# Predictions of a model fitted to DFT for possibly hypothetical materials (not first-principles results)

ML-r2SCAN with HSE06 band edges predicts that AlGaN2(000-1) with a pentatitanium trisilicide overlayer (remark: this method failed a lab check) has an n-type SBH of 1.65 eV.
an ML model of the study of adsorption in HSE06 (starting from r2SCAN's structures) predicts that IrN(0 0 1) surface in P4/mmm, #123 has a ΔE_O* (HSE06) of 0.71 eV.
ML-HSE gives amorphous As37Ga12S51 (remark: a learned potential made the glass) a predicted E_gap (excl. tail states) of 2.25 eV.
ML-r2SCAN+rVV10 with HSE06 band edges gives the 1L bismuth oxybromide/vanadium ditelluride interface (remark: this method failed a lab check) an n-type SBH of -0.01 eV.